Output of a DFT surrogate for known or invented materials.

Fe2Ba3Sc2 in C2/m, #12; ML-r²SCAN; predicted E_gap 0.00 eV